Formula	Space group	Case	Method	Remark	Result
orthorhombic BaMgO2	Cmcm	Cr at the Mg position, Δμ at the growth limit of lowest defect ΔHf	ML-r2SCAN with HSE06 band edges	further charges may be stable	formation energy with Fermi level in mid gap -0.46 eV
Y3BiO3	C2/m	Zr on Bi's site, in the growth that favours it most	ML-r2SCAN with HSE06 band edges	further charges may be stable	formation energy with Fermi level in mid gap 1.88 eV
monoclinic Sc2OSe2	C2/m	Ca at the Sc position, Δμ at the growth limit of lowest defect ΔHf	ML-r2SCAN with HSE06 band edges	further charges may be stable	formation energy with Fermi level in mid gap 0.51 eV
Pb3HfTi2O9	P63mc	Nb on Hf's site, in the growth that favours it most	ML-r2SCAN with HSE06 band edges	further charges may be stable	formation energy with Fermi level in mid gap 0.31 eV
InAl2Sb3	Cc	Sn on In's site, in the growth that favours it most	ML-r2SCAN+rVV10 with HSE06 band edges	further charges may be stable	formation energy with Fermi level in mid gap 0.51 eV
Al6TeSe12	R-3	Al vacancy, in the growth that favours it most	ML-r2SCAN+rVV10 with HSE06 band edges	further charges may be stable	formation energy with Fermi level in mid gap 1.16 eV
BiNbO4	P-1	interstitial Cu	an ML model of the study of a defect (r2SCAN, against HSE06's band edges)	further charges may be stable	defect's formation energy in mid-gap, under the growth that favours it 1.15 eV
MoSeS	P-6m2	Mo on Se's site, in the growth that favours it most	ML-r2SCAN with HSE06 band edges	further charges may be stable	formation energy with Fermi level in mid gap 3.16 eV
cubic MgS (magnesium sulfide)	Fm-3m	P at the S position, Δμ at the growth limit of lowest defect ΔHf	ML-r2SCAN with HSE06 band edges	further charges may be stable	formation energy with Fermi level in mid gap 0.90 eV
orthorhombic La2Al2GeS8	Cmc21	La-on-Al antisite defect, Δμ at the growth limit of lowest defect ΔHf	ML-r2SCAN with HSE06 band edges	further charges may be stable	formation energy with Fermi level in mid gap 1.70 eV
monoclinic PbGd2Se4	P2/m	Gd-on-Se antisite defect, Δμ at the growth limit of lowest defect ΔHf	ML-r2SCAN+rVV10 with HSE06 band edges	further charges may be stable	formation energy with Fermi level in mid gap 3.69 eV
AcGa9H4Ir4	P-4	Ac vacancy, in the growth that favours it most	ML-r2SCAN with HSE06 band edges	further charges may be stable	formation energy with Fermi level in mid gap 1.86 eV
K2Bi2	Pbam	interstitial H	an ML model of the study of a defect (r2SCAN+rVV10, against HSE06's band edges, with one trapped carrier's self-interaction removed)	further charges may be stable	defect's formation energy in mid-gap, under the growth that favours it 1.30 eV
rhombohedral BaSnN2	R-3m	interstitial Ba, Δμ at the growth limit of lowest defect ΔHf	ML-r2SCAN with HSE06 band edges	further charges may be stable	formation energy with Fermi level in mid gap 5.63 eV
orthorhombic Mg3WN4	Pmn21	Si at the N position, Δμ at the growth limit of lowest defect ΔHf	ML-r2SCAN with HSE06 band edges	further charges may be stable	formation energy with Fermi level in mid gap 5.81 eV
monoclinic BiSbTe3	P21/m	interstitial Sb, Δμ at the growth limit of lowest defect ΔHf	ML-r2SCAN+rVV10 with HSE06 band edges	further charges may be stable	formation energy with Fermi level in mid gap 1.09 eV
Rb2Y2CdHgTe6	P-1	Hg vacancy, in the growth that favours it most	ML-r2SCAN with HSE06 band edges	further charges may be stable	formation energy with Fermi level in mid gap 0.63 eV
Mg2SnS4	Fd-3m	Mg vacancy	an ML model of the study of a defect (r2SCAN, against HSE06's band edges, with one trapped carrier's self-interaction removed)	further charges may be stable	defect's formation energy in mid-gap, under the growth that favours it 2.20 eV
tetragonal Sr7PtSn8O24	P4mm	O vacancy, Δμ at the growth limit of lowest defect ΔHf	ML-r2SCAN with HSE06 band edges	further charges may be stable	formation energy with Fermi level in mid gap 1.14 eV
orthorhombic Dy2ZnSe4	Pnma	interstitial Se, Δμ at the growth limit of lowest defect ΔHf	ML-r2SCAN with HSE06 band edges	further charges may be stable	formation energy with Fermi level in mid gap 0.99 eV
orthorhombic Cd4Po3S	Pmn21	N at the S position	an ML model of the study of a defect (r2SCAN+rVV10, against HSE06's band edges)	further charges may be stable	defect's formation energy in mid-gap, under the growth that favours it 2.95 eV
orthorhombic Ga2Te5 (digallium pentatelluride)	Cmc21	Sb at the Te position, Δμ at the growth limit of lowest defect ΔHf	ML-r2SCAN+rVV10 with HSE06 band edges	further charges may be stable	formation energy with Fermi level in mid gap 0.60 eV
orthorhombic Ba3SrSi2	Ibam	Sr-on-Ba antisite defect, Δμ at the growth limit of lowest defect ΔHf	ML-r2SCAN with HSE06 band edges	further charges may be stable	formation energy with Fermi level in mid gap 0.00 eV
Ba2PdS2F2	Cmcm	O on F's site	an ML model of the study of a defect (r2SCAN+rVV10, against HSE06's band edges)	further charges may be stable	defect's formation energy in mid-gap, under the growth that favours it 1.31 eV